Surrogate-model predictions

ML-predicted r2SCAN+rVV10 run on Li2Se (110) [Fm-3m] grown on BaBiO3 (111) [C2/m] finished: work of separation per unit area = 1 J/m²